Surrogate-model predictions

At the surrogate r2SCAN+rVV10 level, a ScPt3(110) [Pm-3m]/PtSn(10-10) [P63/mmc] stack shows an ideal work of separation (W_sep) of 3.17 J/m².

According to surrogate r2SCAN+rVV10, a W2C(010) [Pbcn]/Nb2Se(100) [C2/m] stack has an ideal work of separation (W_sep) of 3.21 J/m².

At the surrogate r2SCAN+rVV10 level, Fd-3m LuIr2(110) on P-3m1 Mg3Nb6O11(11-20) (remark: this method failed a lab check: work of separation) shows an ideal work of separation (W_sep) of 2.58 J/m².

According to surrogate r2SCAN+rVV10, P-6m2 NbN(10-11) on P63/mmc AlTi4N3(0001) has an ideal work of separation (W_sep) of 4.02 J/m².

At the surrogate r2SCAN+rVV10 level, a Ni3B(010) [Pnma]/V2AlC(0001) [P63/mmc] stack shows an ideal work of separation (W_sep) of 5.73 J/m².

At the surrogate r2SCAN+rVV10 level, Ccce AuSn4(010) on P42/mnm MgF2(100) (remark: this method failed a lab check: work of separation) shows an ideal work of separation (W_sep) of 0.26 J/m².

At the surrogate r2SCAN+rVV10 level, P4/mmm CoPt(101) on C2/c LaNbO4(22-1) (remark: this method failed a lab check: work of separation) shows an ideal work of separation (W_sep) of 1.11 J/m².

At the surrogate r2SCAN+rVV10 level, a BaSiO3(001) [P212121]/SrO2(001) [I4/mmm] stack shows an ideal work of separation (W_sep) of 0.55 J/m².

According to surrogate r2SCAN+rVV10, Pm-3m NbIr3(100) on P63/mmc Zr(10-10) has an ideal work of separation (W_sep) of 5.94 J/m².

At the surrogate r2SCAN+rVV10 level, a Co2FeAl(110) [Fm-3m]/BaO(100) [Fm-3m] stack (remark: this method failed a lab check: work of separation) shows an ideal work of separation (W_sep) of 0.73 J/m².

At the surrogate r2SCAN+rVV10 level, a Rh2P(110) [Fm-3m]/LiO(11-20) [P63/mmc] stack (remark: this method failed a lab check: work of separation) shows an ideal work of separation (W_sep) of 2.02 J/m².

According to surrogate r2SCAN+rVV10, WSi-terminated W5Si3(110) with a Pd(111) overlayer (remark: this method has passed no lab check, and failed one on pairs that react) has a separation work of 4.75 J/m².

At the surrogate r2SCAN+rVV10 level, P63/mmc Ti(0001) on I41/amd HfSiO4(100) (remark: this method failed a lab check: work of separation) shows an ideal work of separation (W_sep) of 1.97 J/m².

According to surrogate r2SCAN+rVV10, a ZrC(100) [Fm-3m]/Ba2CaWO6(112) [I4/m] stack (remark: this method failed a lab check: work of separation) has an ideal work of separation (W_sep) of 1.38 J/m².

At the surrogate r2SCAN+rVV10 level, a Co(0001) [P63/mmc]/LaSn3(110) [Pm-3m] stack shows an ideal work of separation (W_sep) of 2.3 J/m².

At the surrogate r2SCAN+rVV10 level, R-3c InF3(0001) on I-42d CuPN2(100) shows an ideal work of separation (W_sep) of 1.05 J/m².